Estimated by a model fitted to DFT

We ran ML-estimated HSE06 on a complex of an Al_Si substitution and O in place of one Si atom in SiGe, ordered as zinc blende (the real alloy is random) and found that its binding energy (positive if they attract) (Al_Si(-1) + O_Si(+2) → Al_Si–O_Si(+1)) is 0.79 eV. We ran surrogate HSE06 on the La_Mg-P_Mg complex in B1 MgO and found that its reaction energy gain for La_Mg(+1) + P_Mg(-2) + 2 e⁻ → La_Mg–P_Mg(-3) is 2.1 eV. When F_int [-1] in SrTiO3 (tetragonal) is calculated with ML-estimated HSE06, the migration barrier is 0.94 eV. When substitutional boron on the carbon sublattice paired with interstitial fluorine in 3C-SiC in F-43m is calculated with ML-HSE06, the binding energy (positive if they attract) (Fermi level at the valence band's top) is 2.23 eV. When the Pd_Zr-V_Zr pair in ZrN in Fm-3m (rock-salt) is calculated with ML-estimated r2SCAN, the energy barrier for diffusion (excluding formation) is 3.07 eV. We ran estimated HSE06 on a complex of germanium replacing a carbon atom and a lithium atom at an interstitial site in diamond and found that its complex binding energy with E_F at mid-gap is 0.27 eV. When the Mn_Ga–V_Ga complex in the -3 charge state in Ga2O3 (β-phase) is calculated with surrogate r2SCAN, the hopping barrier for long-range diffusion is 2.07 eV. When the Mn_i-N_i pair in wurtzite AlN is calculated with estimated HSE06, the complex binding energy for total charge +3 is 0.45 eV. We ran ML-predicted HSE06 on a nearest-neighbor pair of boron on the indium site and aluminum replacing an indium atom in cubic In2O3 (remark: shallow levels aren't counted) and found that its transition level below conduction band (+2/+1) is 2.21 eV. We ran estimated HSE06 on a Re_Sc substitution beside substitutional Hf on the Sc sublattice in C-type Sc2O3 and found that its binding energy of the complex formed via Hf_Sc(+1) + Re_Sc(+1) → Hf_Sc–Re_Sc(+2) is -0.11 eV. When interstitial P diffusion in HfSiO4 in I41/amd (zircon-type, charge +3) is calculated with surrogate r2SCAN, the rate-limiting migration barrier is 1.59 eV. We ran estimated r2SCAN on substitutional Li on the Y sublattice diffusing with a Y vacancy in the -5 charge state in bixbyite Y2O3 and found that its diffusion barrier is 1.78 eV. We ran estimated HSE06 on substitutional Ti on the Hf sublattice beside Ba replacing a Zr atom in HfZrO4 in Pc (an ordered alloy) (remark: shallow levels aren't counted) and found that its location of ε(-2/-3) above the valence band edge is 4.23 eV. When the nearest-neighbour pair of Te on the As sublattice and the N_As substitutional defect in zinc-blende AlAs is calculated with ML-estimated HSE06 (remark: shallow levels aren't counted), the +1/-1 charge-state transition energy above the VBM is 2.09 eV. We ran ML-predicted HSE06 on a vacant Si site as a nearest neighbour of Sn on the Si sublattice in α-quartz SiO2 and found that its binding energy, neutral complex from neutral partners is 1.53 eV. We ran ML-predicted HSE06 on the Sr-on-Ga substitution directly beside the As_N substitutional defect in wurtzite GaN (remark: shallow levels aren't counted) and found that its (+2/+1) level measured from the valence band maximum is 0.43 eV.